Neural-network predictions for known or invented materials (not simulated directly)

YAlCr₂Rh₂O₉ (space group C2/c, no. 15) | ML-r²SCAN+U | effective mass of holes 5.0 mₑ
KPrP₄O₁₂ (space group P2₁, no. 4) | ML-r2SCAN | bulk modulus 48.5 GPa
Li3SbO4 (space group P2/c), N on O's site | ML-r²SCAN with HSE06 band edges (remark: further charges may be stable) | acceptor ionization energy (0/-1) 2.31 eV
Ta4Mn3Fe (space group Pmmm), (001) surface | ML-r2SCAN | work function 4.62 eV
YAlSeS₂ (space group P1, no. 1) | ML-r²SCAN+rVV10 | ΔE_f -1.72 eV per atom
Gd₂BiO₂(001)/LiCl(100) | ML-r²SCAN+rVV10 with HSE06 band edges (remark: this method failed a lab check; 4f levels left out) | Schottky barrier height for electrons 2.85 eV
RuAl(110) on GaN(11−20) (wurtzite structure) | ML-r²SCAN+rVV10 (remark: this method failed a lab check) | work of separation W_sep 2.30 J/m2
CrNi on amorphous HfO2 | ML-r2SCAN (remark: a learned potential made the glass) | work of separation W_sep without relaxation 2.46 J/m2
amorphous SiO2/HfO2 with an oxide layer of 75% U and 25% Pr | ML-r2SCAN (remark: a learned potential made the glass; this method failed a lab check; the HfO2 is largely crystalline) | threshold voltage shift ΔV_th -0.248 V
SrHfGeO₅ (space group C2/c, no. 15), hydrogen interstitial (Hᵢ), in the growth limit that most favours this defect | ML-r²SCAN+rVV10 with HSE06 band edges (remark: further charges may be stable) | defect formation energy E^f for a mid-gap Fermi level 0.53 eV
Ag (space group Fm3̄m, no. 225), dilute S solute | ML-r2SCAN | solution energy relative to the elemental solute 0.40 eV
CsC5 (space group Cmmm) | ML-HSE06 | estimated electronic band gap 0.00 eV
Cs₅PuO₆ (space group C2/m, no. 12) | ML-HSE06 | estimated electronic band gap 3.22 eV
Fm-3m NaCl(100) on P42/mnm FeGa3(101) | ML-r²SCAN+rVV10 with HSE06 band edges | E_v(film) - E_v(substrate) -3.76 eV
interface between Pt₃Ga and AlN(101̄0) | ML-r2SCAN | specific interfacial energy 1.75 J/m2
Ca₃Ga₂ (space group P4₁32, no. 213) | ML-r2SCAN | bulk modulus 33.3 GPa